Machine-learning estimates, not calculations

| crystal | symmetry | case | theory | result |
|---|---|---|---|---|
| ferroelectric orthorhombic HfO$_{2}$ | - | Lu–Sr complex ($\mathrm{Lu_{Hf}}$–$\mathrm{Sr_{Hf}}$) | ML-HSE | binding energy (positive if they attract) (between neutral defects) 0.54 eV |
| 4H-SiC | P63mc | Zr on Si's site next to a vacancy of Si | estimated HSE | binding energy (positive if they attract) (Zr_Si(0) + v_Si(0) → Zr_Si–v_Si(0)) 0.25 eV |
| β-Ga2O3 | C2/m | Mo on Ga's site next to interstitial N | ML-predicted HSE | binding energy (positive if they attract) (Mo_Ga(0) + N_i(-1) → Mo_Ga–N_i(-1)) 0.53 eV |
| diamond cubic Si | Fd-3m | interstitial Cu next to interstitial Si | ML-predicted HSE | binding energy (positive if they attract) (Cu_i(+1) + Si_i(0) → Cu_i–Si_i(+1)) 0.86 eV |
| sapphire (Al$_{2}$O$_{3}$) | - | F–Ni complex ($\mathrm{F_{O}}$–$\mathrm{Ni_{i}}$) | ML-predicted HSE | binding energy (positive if they attract) (F_O(+1) + Ni_i(+3) → F_O–Ni_i(+4)) -1.32 eV |
| wurtzite GaN | - | I–P complex ($\mathrm{I_{N}}$–$\mathrm{P_{N}}$) | ML-HSE | binding energy (positive if they attract) (Fermi level at the valence band's top) -0.1 eV |